Estimated by a model fitted to DFT

crystal	functional	remark	work of separation per unit area [J/m2]
PdCu$_{3}$(100) on top of Bi$_{2}$Te$_{3}$(0001)	surrogate r2SCAN+rVV10	this method failed a lab check: work of separation	1.29
ScNi$_{2}$(111) on top of CsF(110)	surrogate r2SCAN+rVV10	this method failed a lab check: work of separation	1
Hf$_{3}$Ge$_{2}$(100) on top of Zr$_{3}$GeO$_{8}$(001)	surrogate r2SCAN+rVV10	this method failed a lab check: work of separation	2.92
R-3m RbLuO2(10-14) on Fm-3m RbI(110)	surrogate r2SCAN+rVV10	-	0.43
Mo(100) on top of Nb(100)	surrogate r2SCAN+rVV10	-	5.3
Pt$_{2}$Ge(10$\bar{1}$0) on top of ScNbO$_{4}$(010)	surrogate r2SCAN+rVV10	this method failed a lab check: work of separation	0.86
RbLuO$_{2}$(0001) on top of cubic C(111)	surrogate r2SCAN+rVV10	-	0.54
LiBr(100) on top of BaMoO$_{4}$(001)	surrogate r2SCAN+rVV10	-	0.71
P-3m1 Co2AlSi2(01-11) on R-3m HgIn(11-20)	surrogate r2SCAN+rVV10	-	1.69
Zr(0001) on top of Y$_{4}$C$_{5}$(010)	surrogate r2SCAN+rVV10	-	3.55
CaTi$_{2}$O$_{4}$(001) on top of Li(110)	surrogate r2SCAN+rVV10	-	1.25
Ni$_{2}$Si(001) on top of Ag(111)	surrogate r2SCAN+rVV10	-	2.48
Pd$_{4}$S(001) on top of RuAl(111)	surrogate r2SCAN+rVV10	-	4.73
Co$_{2}$FeAl(110) on top of AlInAs$_{2}$(001) [zincblende (100)]	surrogate r2SCAN+rVV10	this method failed a lab check: work of separation	1.82
NbRu(101) on top of GeF$_{2}$(011)	surrogate r2SCAN+rVV10	this method failed a lab check: work of separation	1.9
Fm-3m Cs2ZrCl6(110) on Pnma ScAlO3(100)	surrogate r2SCAN+rVV10	-	0.44
Cmc21 MoP2(111) on P63/mmc La(0001)	surrogate r2SCAN+rVV10	-	2.89
YbIn(111) on top of Ni(111)	surrogate r2SCAN+rVV10	-	2.8
I-42d CuAlS2(101) on Fm-3m KCl(100)	surrogate r2SCAN+rVV10	-	0.31
MgCu$_{2}$(100) on top of InOF(011)	surrogate r2SCAN+rVV10	this method failed a lab check: work of separation	2.07
δ-NbN(100) on top of AgScSe$_{2}$(10$\bar{1}$2)	surrogate r2SCAN+rVV10	this method failed a lab check: work of separation	1.24
Pm-3m HoRh(100) on Immm RbO(011)	surrogate r2SCAN+rVV10	this method failed a lab check: work of separation	1.26
PtGeSe(010) on top of Te(10$\bar{1}$0)	surrogate r2SCAN+rVV10	-	0.4
Mo$_{5}$Ge$_{3}$(110) on top of NdSb(100)	surrogate r2SCAN+rVV10	-	1.94
Mo$_{3}$Si(110) on top of YZn(110)	surrogate r2SCAN+rVV10	-	3.65
Ho(10$\bar{1}$0) on top of ScSi(010)	surrogate r2SCAN+rVV10	-	2.14
Y$_{4}$C$_{5}$(100) on top of LuPd(100)	surrogate r2SCAN+rVV10	-	1.94
Fm-3m Pb(100) on Cmcm CrB(010)	surrogate r2SCAN+rVV10	-	2.51
LaMg(100) on top of NdCd(110)	surrogate r2SCAN+rVV10	-	1.7
ZnTe(100) on top of CaO(100)	surrogate r2SCAN+rVV10	-	0.56
CuTe(001) on top of NbB$_{2}$(0001)	surrogate r2SCAN+rVV10	-	2.07
ZrB$_{2}$(0001) on top of NbSe$_{2}$(0001)	surrogate r2SCAN+rVV10	-	2.84